Surrogate-model predictions

crystal; method; remark; interfacial work of separation [J/m2]
tetragonal NbP (103) on delafossite PtCoO2 (01-12); surrogate r²SCAN+rVV10; -; 2
rutile IrO2 (110) on cubic BaMoO3 (100); surrogate r²SCAN+rVV10; -; 2.7
CsCl-type TmTl (110) on bcc Na (100); surrogate r²SCAN+rVV10; -; 0.8
antifluorite Ir2P (110) on FeB-type ZrGe (001); surrogate r²SCAN+rVV10; -; 3.2
hexagonal ZrB2 (0001) on cubic LaZn (110); surrogate r²SCAN+rVV10; -; 3.9
tetragonal Ir3Si (001) on rhombohedral LiPb (10-11); surrogate r²SCAN+rVV10; -; 2.8
tetragonal NbP (001) on hexagonal BaAg5 (10-10); surrogate r²SCAN+rVV10; -; 2.6
hexagonal LaCu2 (0001) on rhombohedral MgPSe3 (0001); surrogate r²SCAN+rVV10; this method failed a lab check: work of separation; 1.9